Learned estimates of DFT results for real and hypothetical materials

Crystal & Symmetry & Functional & Result \\
\hline
SiRh4Zn2Ge & P4/mmm & ML-DFT (r2SCAN) & imaginary part of the dielectric constant due to interband transitions at 0.75 eV 19.2 \\
Cu-Sn-Pd-Pt compound Cu$_{3}$SnPd$_{6}$Pt$_{3}$ & C2/m, No. 12 & ML-DFT (r2SCAN) & ΔE$_{f}$ with SOC -0.19 eV/atom \\